Estimates, from a fitted model

Columns: ML-estimated shear modulus [gigapascals]; ML-estimated volume per atom [Å³]; ML-estimated formation enthalpy per atom [eV/atom]
Ga4CuO7: 70 10.52 -2.01
Zn3Bi2(SiO4)3: 37.2 13.12 -2.28
AlGe2NaO6 (C2/c): 67 10.93 -2.42
Al2(CoSi)3: 91 12.81 -0.44
Cd13Au: 17.7 21.2 -0.03
Nb6AlSiIr4: 109 15.83 -0.66
Ti3Si0.72Ge0.28C2: 137 12.05 -0.89
Li2SiMn3V2O11: 47.2 11.26 -2.48
AgRu: 66 15.22 0.38
La8Se3F18: 40.6 16.55 -4.05
Ga6Ir: 45.9 16.95 -0.31
Fe4C: 66 10.17 0.05
CSiO4: 23.8 13.50 -2.29
BaB2Pd: 38.8 18.06 -0.36
Al5Sn2P: 30.6 21.4 -0.10
barium orthogermanate (Ba2GeO4): 34.3 17.03 -2.83
Zr0.42Nb0.58N: 172 11.06 -1.56
Ni2PdB2: 79 9.49 -0.31
K1.4Rb0.6Te: 6.2 45.5 -1.21
Mn3FeO4 (P63mc): 38.1 12.06 -1.86
Cr0.23W0.77: 147 15.02 0.04
NaF0.29Cl0.71: 17.4 19.56 -2.33
ZnHfNi2P2: 71 13.76 -0.82
B6S2OF3: 15.8 13.78 -1.37
Au2Co: 42.7 15.07 0.09
Be3SiS5: 46.7 16.24 -1.08
PtMn2: 77 14.53 -0.39
Sc2NiGa2O7: 79 10.85 -2.79
CaTa2Se6: 19.0 24.6 -1.12
Li7TaS6: 23.6 17.19 -1.43
Nd2Zr2Se7: 32.2 24.6 -1.83
Al2PdAu (Fm-3m): 42.9 15.31 -0.62